Predictions of a model fitted to DFT for materials that may not exist.

When amorphous SiO2/HfO2 with an oxide layer of 75% Y and 25% Ga is calculated with ML-r²SCAN (remark: a learned potential made the glass; this method failed a lab check; the HfO2 is largely crystalline), the ΔVt is -0.295 V.
We ran ML-r²SCAN+rVV10 on Fm-3m Ba2MgWO6(110) on F-43m TiNiSn(110) (remark: this method failed a lab check) and found that its work of interfacial separation is 1.71 J/m².
When a film of Au3Cr on amorphous SiO2 is calculated with ML-r²SCAN (remark: a learned potential made the glass), the work of separation W_sep without relaxation is 0.33 J/m².
When Sc2SbSe (111) (space group Fmm2, #42) is calculated with an ML model of the study of adsorption in HSE06 (starting from r²SCAN's structures), the O adsorption energy (HSE06) is -1.89 eV.